Properties predicted by machine learning for real and hypothetical materials (not calculations).

orthorhombic CrP2V in Pmc2_1, #26 | ML-r2SCAN | shear modulus of elasticity: 103 GPa
SiGe(100) with a Hf2Ni overlayer | ML-r2SCAN | specific interfacial energy: -0.13 J/m2